Surrogate-model predictions for known or invented materials.

With ML-r2SCAN meta-GGA, we obtain for the (10-1) surface of Gd5O4(SeO3)2Cl3 (C2/m) a predicted gap at face of 3.97 eV.